| crystal | space group | method | transverse sound speed [km/s] |
|---|---|---|---|
| monoclinic Y3Se2Te2 | No. 12 | ML-r²SCAN+rVV10 | 2.39 |
| cubic Mn2CoIn intermetallic | No. 216 | ML-r²SCAN | 2.71 |
| tetragonal ZrTiC2 (zirconium titanium carbide) | No. 123 | ML-r²SCAN | 5.52 |
| orthorhombic Tb4ZnSn3 intermetallic | No. 71 | ML-r²SCAN | 2.21 |
| Sc5SeTe4 | Immm | ML-r²SCAN | 2.42 |
| hexagonal Zn3AuPtRhZr3 | No. 174 | ML-r²SCAN | 2.29 |
| orthorhombic Y2Ni2Pt2P3 (yttrium nickel platinum phosphide) | No. 59 | ML-r²SCAN | 2.68 |
| tetragonal Ca2Mn5Si2 (calcium manganese silicide) | No. 123 | ML-r²SCAN | 3.19 |